Estimates, from a fitted model

For each compound: ML-estimated fundamental band gap [eV]; ML-estimated total thermal conductivity [W m⁻¹ K⁻¹]; ML-estimated formation enthalpy [eV/atom]; ML-estimated θ_D [K]
CsDy2CuTe4: 1.10 0.88 -1.3 172
AsO2F [Pm-3m]: 4.44 8.4 -1.6 377
Sn₀.₇₅Co₀.₂₅O₂: 2.56 13.6 -1.7 528
Sn0.3Ca0.7Se: 1.86 1.22 -1.6 261
LuCuSe2: 1.89 1.67 -1.3 216
Sc₈Hg₂.₁Se₁₂.₉: 1.10 1.45 -1.6 230
Sr₈.₀₀₇Sn₀.₀₈₁₇Ge₁.₉₆₁₃Bi₇.₉₄₉Se₂₄: 0.71 0.464 -1.1 191
Cu₂CdGe₀.₈Sn₀.₂Se₄: 1.17 1.95 -0.41 232
Eu₁.₆Dy₀.₄O₂Se [P-3m1]: 1.72 2.91 -3.0 284
In₂Ca₂Zn₀.₇Cu₀.₃O₆: 3.25 3.16 -2.3 423
ordered Mg₀.₈Cd₀.₂Te: 2.78 2.55 -0.9 181
Ti₂H₄PtBr₃: 1.77 1.85 -0.77 198
Pb₀.₃₈Ge₀.₆₂Se: 0.82 0.67 -0.39 176
Pb₀.₈₉Co₀.₁₁O₂ [P4₂/mnm]: 1.66 6.1 -1.0 301
GdWO₄: 1.73 4.71 -2.9 397
Ba₀.₂Eu₀.₈HgSe₂: 1.56 0.59 -1.3 158